Machine-learning estimates, not calculations

compound & symmetry & case & method & remark & result \\
\hline
α-alumina & - & Mg-on-Al substitution paired with an In-on-Al substitution & ML-estimated HSE06 hybrid DFT & shallow levels aren't counted & trap depth Ec − Et (+1/+2) 8.06 eV \\
α-quartz silica & #154 & Li interstitial paired with a Ge-on-Si substitution & ML-HSE06 hybrid DFT & shallow levels aren't counted & trap depth Ec − Et (−1/+1) 2.33 eV \\
monoclinic HfO2 & P21/c & Ba on Hf's site next to Li on Hf's site & estimated HSE06 hybrid DFT & shallow levels aren't counted & trap depth Ec − Et (−5/−3) 2.86 eV \\
monoclinic ZrO2 & P21/c & Ba on Zr's site next to Lu on Zr's site & ML-estimated HSE06 hybrid DFT & shallow levels aren't counted & trap depth Ec − Et (−3/−1) 3.32 eV \\
HZO & #7 & Be-on-Zr substitution paired with an As-on-Zr substitution, ordered alloy & ML-predicted HSE06 hybrid DFT & shallow levels aren't counted & trap depth Ec − Et (+1/+2) 4.86 eV \\
h-BN & P63/mmc & Cl on N's site next to Si on B's site & ML-HSE06 hybrid DFT & shallow levels aren't counted & trap depth Ec − Et (−1/+1) 0.76 eV \\
4H-silicon carbide & - & Ni interstitial paired with a F-on-C substitution & ML-predicted HSE06 hybrid DFT & shallow levels aren't counted & trap depth Ec − Et (+1/+2) 2.09 eV \\
β-silicon nitride & - & I-on-N substitution paired with a Ca-on-Si substitution & estimated HSE06 hybrid DFT & shallow levels aren't counted & trap depth Ec − Et (−2/0) 1.25 eV \\
bixbyite In2O3 & Ia-3 & Nb on In's site next to Re on In's site & ML-predicted HSE06 hybrid DFT & shallow levels aren't counted & trap depth Ec − Et (+2/+3) 0.37 eV \\
monoclinic gallium oxide & - & Si-on-O substitution paired with a Hf-on-Ga substitution & estimated HSE06 hybrid DFT & shallow levels aren't counted & trap depth Ec − Et (+1/+3) 2.09 eV \\
zinc-blende SiGe & - & Zn-on-Si substitution paired with a Be-on-Ge substitution, ordered alloy & surrogate HSE06 hybrid DFT & shallow levels aren't counted & trap depth Ec − Et (−1/0) 1.07 eV \\
carbon & #227 & Sc at a substitutional site paired with Al at a substitutional site & ML-estimated HSE06 hybrid DFT & shallow levels aren't counted & trap depth Ec − Et (0/+1) 4.41 eV \\